Approximate values from a learned model (not simulated directly):

crystal, space group, method, resistivity times mean free path along worst axis [×10⁻¹⁶ Ω m²]
AlAg5V4, P4/mmm, ML-r²SCAN, 33.0